{"formula": "intermetallic Cr3Ir2", "sg": "P-3m1", "xc": "ML-r2SCAN+rVV10", "bulk modulus B0 [GPa]": 206}
{"formula": "intermetallic GaBi3", "sg": "Im-3m", "xc": "ML-r2SCAN+rVV10", "bulk modulus B0 [GPa]": 56}
{"formula": "ScCrV2O6 (scandium chromium vanadium oxide)", "sg": "P1", "xc": "ML-r2SCAN+U", "bulk modulus B0 [GPa]": 209}
{"formula": "B2GeIrO6", "sg": "R-3", "xc": "ML-r2SCAN", "bulk modulus B0 [GPa]": 214}